Estimated by a model fitted to DFT

ML-HSE06 predicts that Ta occupying one Hf site as a nearest neighbour of the W-on-Hf substitution in monoclinic HfO2 (P21/c) (remark: shallow levels aren't counted) has a transition level above valence band (0/-1) of 4.85 eV.